# Estimates from a network trained on simulations for real and hypothetical materials (not calculations)

Compound; Space group; Theory; Result
NbAgAu₂; P4/mmm; ML-r2SCAN meta-GGA; solar energy absorption of an opaque layer 32 %
Sr₂ScGaO₅; P1; ML-r2SCAN meta-GGA; F_vib(200 K) 45 meV per atom
Lu₂CrCoO₆; Pnma; ML-r2SCAN+U; n-type DOS effective mass 4 m₀
BaRh₂GeS₆; P1; ML-r2SCAN meta-GGA; frequency of the highest phonon mode 432 cm⁻¹
SiSb₂Ru₇Pt₁₅; Cm; ML-r2SCAN meta-GGA; mass density 17 g/cm3
TiTaNbIr; F-43m; ML-r2SCAN meta-GGA; interband imaginary permittivity ε″ at 0.5 eV 74
YScFeAs; F-43m; ML-r2SCAN meta-GGA; average volume per atom 19 Å3/atom
Re₂OBr₈; P-1; ML-r2SCAN meta-GGA; D(EF) 0.21 per eV per atom